Learned estimates of DFT results for known or invented materials.

Compound & Symmetry & Theory & Plasma frequency along the direction where it is highest [eV] \\
\hline
Ti6NiS2 & P-62m, no. 189 & ML-DFT-r2SCAN & 4.41 \\